Machine-learning estimates for possibly hypothetical materials (not first-principles results).

With ML-r2SCAN meta-GGA, we obtain for a SrTl gate electrode on a-Al₂O₃ (remark: a learned potential made the glass) a unrelaxed work of separation of 1.91 J/m². With ML-r2SCAN meta-GGA, we obtain for crystalline Zr on amorphous Al2O3 (remark: a learned potential made the glass) a unrelaxed work of separation of 3.96 J/m². With ML-r2SCAN meta-GGA, we obtain for a Cr₃Hf gate electrode on a-ZrO₂ (remark: a learned potential made the glass) a unrelaxed work of separation of 3.72 J/m². Calculations on a crystalline SrNbN₂ gate electrode on a-Al₂O₃ with ML-r2SCAN meta-GGA (remark: a learned potential made the glass) yield a unrelaxed work of separation of 2.00 J/m². With ML-r2SCAN meta-GGA, we obtain for a crystalline W₃Al gate electrode on a-ZrO₂ (remark: a learned potential made the glass) a unrelaxed work of separation of 3.10 J/m². Calculations on crystalline Al3W on amorphous ZrO2 with 2 O/nm² between them with ML-r2SCAN meta-GGA (remark: a learned potential made the glass) yield a unrelaxed work of separation of 2.71 J/m². Calculations on Pt3Cu on amorphous Al2O3 with ML-r2SCAN meta-GGA (remark: a learned potential made the glass) yield a unrelaxed work of separation of 1.35 J/m². With ML-r2SCAN meta-GGA, we obtain for a WBa gate electrode on a-HfO₂ (remark: a learned potential made the glass) a unrelaxed work of separation of 2.23 J/m². With ML-r2SCAN meta-GGA, we obtain for crystalline Nb3Pd on amorphous HfO2 (remark: a learned potential made the glass) a unrelaxed work of separation of 2.98 J/m². Calculations on a MgNi gate electrode on a-SiO₂ with ML-r2SCAN meta-GGA (remark: a learned potential made the glass) yield a unrelaxed work of separation of 1.05 J/m². With ML-r2SCAN meta-GGA, we obtain for HfTl on amorphous SiO2 (remark: a learned potential made the glass) a unrelaxed work of separation of 0.32 J/m². Calculations on a Mg₃Mo gate electrode on a-HfO₂ with ML-r2SCAN meta-GGA (remark: a learned potential made the glass) yield a unrelaxed work of separation of 1.92 J/m². With ML-r2SCAN meta-GGA, we obtain for a crystalline HfTiC₂ gate electrode on a-ZrO₂, with 4.5 O/nm² at the interface (remark: a learned potential made the glass) a unrelaxed work of separation of 4.36 J/m². With ML-r2SCAN meta-GGA, we obtain for largely disordered TaSr on amorphous Al2O3 with 2 O/nm² between them (remark: a learned potential made the glass) a unrelaxed work of separation of 3.20 J/m². With ML-r2SCAN meta-GGA, we obtain for CrW on amorphous Al2O3 (remark: a learned potential made the glass) a unrelaxed work of separation of 2.53 J/m². With ML-r2SCAN meta-GGA, we obtain for a largely disordered CaMo gate electrode on a-ZrO₂, with 7 O/nm² at the interface (remark: a learned potential made the glass) a unrelaxed work of separation of 3.40 J/m². Calculations on a Pb₃Ta gate electrode on a-SiO₂ with ML-r2SCAN meta-GGA (remark: a learned potential made the glass) yield a unrelaxed work of separation of 0.04 J/m². With ML-r2SCAN meta-GGA, we obtain for an IrW gate electrode on a-HfSiO₄ (remark: a learned potential made the glass) a unrelaxed work of separation of 1.55 J/m². With ML-r2SCAN meta-GGA, we obtain for a Ga₃Nb gate electrode on a-ZrO₂ (remark: a learned potential made the glass) a unrelaxed work of separation of 0.92 J/m². Calculations on a Mo₃Ba gate electrode on a-SiO₂ with ML-r2SCAN meta-GGA (remark: a learned potential made the glass) yield a unrelaxed work of separation of 2.09 J/m². With ML-r2SCAN meta-GGA, we obtain for a Tl₃Ga gate electrode on a-SiO₂ (remark: a learned potential made the glass) a unrelaxed work of separation of 0.12 J/m². Calculations on a crystalline VWN₂ gate electrode on a-Al₂O₃, with 2 O/nm² at the interface with ML-r2SCAN meta-GGA (remark: a learned potential made the glass) yield a unrelaxed work of separation of 2.42 J/m². Calculations on an IrV gate electrode on a-SiO₂ with ML-r2SCAN meta-GGA (remark: a learned potential made the glass) yield a unrelaxed work of separation of 1.58 J/m². With ML-r2SCAN meta-GGA, we obtain for a crystalline TaVN₂ gate electrode on a-HfSiO₄ (remark: a learned potential made the glass) a unrelaxed work of separation of 1.45 J/m². Calculations on an IrMg gate electrode on a-Al₂O₃, with 2 O/nm² at the interface with ML-r2SCAN meta-GGA (remark: a learned potential made the glass) yield a unrelaxed work of separation of 2.85 J/m². With ML-r2SCAN meta-GGA, we obtain for a PbSn gate electrode on a-HfSiO₄ (remark: a learned potential made the glass) a unrelaxed work of separation of 0.18 J/m². With ML-r2SCAN meta-GGA, we obtain for a crystalline Ti₃WC₄ gate electrode on a-ZrO₂ (remark: a learned potential made the glass) a unrelaxed work of separation of 1.60 J/m². With ML-r2SCAN meta-GGA, we obtain for a TlW gate electrode on a-SiO₂ (remark: a learned potential made the glass) a unrelaxed work of separation of 0.16 J/m². Calculations on a crystalline IrW gate electrode on a-Al₂O₃ with ML-r2SCAN meta-GGA (remark: a learned potential made the glass) yield a unrelaxed work of separation of 2.46 J/m². With ML-r2SCAN meta-GGA, we obtain for a crystalline Mo₃Zr gate electrode on a-ZrO₂, with 2 O/nm² at the interface (remark: a learned potential made the glass) a unrelaxed work of separation of 3.49 J/m². With ML-r2SCAN meta-GGA, we obtain for a Ca gate electrode on a-Al₂O₃ (remark: a learned potential made the glass) a unrelaxed work of separation of 2.82 J/m². With ML-r2SCAN meta-GGA, we obtain for Be3Pd on amorphous Al2O3 (remark: a learned potential made the glass) a unrelaxed work of separation of 2.69 J/m².